Surrogate-model predictions

{"compound": "alpha-Al2O3", "system": "Nb on Al's site next to interstitial Ni", "method": "estimated HSE06", "binding energy (positive if they attract) (between neutral defects) [eV]": 1}
{"compound": "m-HfO2", "system": "one F atom in place of a host O atom in the first coordination shell of As substituting for Hf", "method": "ML-predicted HSE06", "remark": "shallow levels aren't counted", "position of the 0/-2 level above the VBM [eV]": 4.53}